Output of a DFT surrogate for possibly hypothetical materials (not first-principles results).

ML-r²SCAN with HSE06 band edges gives W2B/InAs(001) (remark: this method failed a lab check) a barrier height ΦBn of -0.37 eV.
ML-DD-r²SCANH with spin-orbit coupling gives orthorhombic MgSiAs2O8 in Cmmm, No. 65 an estimated band gap Eg of 4.67 eV.
ML-HSE06 gives rhombohedral Mn5TeSe4 in R3m, No. 160 an electronic contribution to the dielectric constant of 5.82.
ML-r²SCAN predicts that a (010)-oriented orthorhombic RbMgAlS3 surface in Cmcm, No. 63 has an ionization potential (IP) of 3.56 eV.
ML-r²SCAN gives largely disordered MoTl/amorphous HfO2 (remark: a learned potential made the glass; this method failed a lab check) a Φm,eff of 3.98 eV.
ML-r²SCAN gives tetragonal NaMgHCl2 in P4/nmm, No. 129 a mh of 2.77 m0.
ML-r²SCAN+rVV10 predicts that monoclinic CPN3 in P2_1, No. 4 has an estimated band gap Eg of 3.27 eV.
ML-r²SCAN+rVV10 with HSE06 band edges predicts that Nb(110) on NaF(001) (rock salt structure) has a barrier height ΦBn of 2.41 eV.